Machine-learning estimates for materials that may not exist:

- Na$_5$I$_4$Br (I4/mmm): ML-r²SCAN+rVV10 m$_h$ 1.75 m₀